Estimates, from a fitted model

Each compound, then its ML-estimated minimum direct gap [electron-volts]
ZnAl0.1Ga1.9O4 (Fd-3m): 5.08
Hf0.32Nb0.68N0.5O1.5: 2.62
As1 Fe1 Se3: 0.81
Ge1 S4 Zn2: 3.58
Ga1.3Fe0.7O3: 3.23
Bi1 F5 Na2: 6.62
Er1 Se3 Sr1 Tl1: 2.46
Cs6 Ge2 S7: 3.62
Bi1 Fe2 I1 Mn2 O7: 1.81
IrGe3O3 (Cm): 2.02
Cd3 Cl2 Te2: 3.00
Cs1 Er1 Te2: 2.62
Eu3 Na2 S8 Sn2: 2.04
Ag1 Ba1 O3 Tm1: 3.57
Co2 H18 I9 N3 O3: 2.49
TmSrAgS3: 2.94